| Formula | Method | γ$_{int}$ [J/m^2] |
|---|---|---|
| AlP(001) covered by NbSi$_{2}$ | ML-DFT (r2SCAN) | 1.7 |